Surrogate-model predictions

surrogate HSE06 run on polar orthorhombic HfO2, complex of a Cu_i interstitial and an extra, interstitial K atom (remark: shallow levels aren't counted) finished: transition level above valence band (+2/0) = 4.69 eV
estimated HSE06 run on α-Al2O3, H_i defect and an interstitial Cu atom side by side (remark: shallow levels aren't counted) finished: ε(+4/+3) above the valence band maximum = 0.38 eV
estimated HSE06 run on wurtzite AlN, Sb_Al substitutional defect with substitutional Fe on the Al site as its nearest neighbour (remark: shallow levels aren't counted) finished: thermodynamic charge transition level (+2/+1) from the valence band = 2.15 eV
ML-HSE06 run on anatase TiO2 (space group I41/amd), Sr_Ti-Ni_i complex (remark: shallow levels aren't counted) finished: transition level above valence band (-1/-2) = 3.39 eV
surrogate HSE06 run on HfZrO4 (space group Pc), one F atom in place of a host O atom and an interstitial Mn atom side by side, an ordered alloy (remark: shallow levels aren't counted) finished: E(0/-2) − E_VBM = 5.13 eV
ML-estimated HSE06 run on 3C-SiC, B on C's site next to K on Si's site (remark: shallow levels aren't counted) finished: +1/0 level relative to the VBM = 0.72 eV
ML-HSE06 run on α-quartz SiO2, Fe on Si's site next to P on O's site (remark: shallow levels aren't counted) finished: (-1/-2) level measured from the valence band maximum = 5.86 eV
ML-predicted HSE06 run on monoclinic ZrO2 (space group P21/c), Mg_Zr-W_Zr complex (remark: shallow levels aren't counted) finished: ε(-2/-3) − E_V = 5.16 eV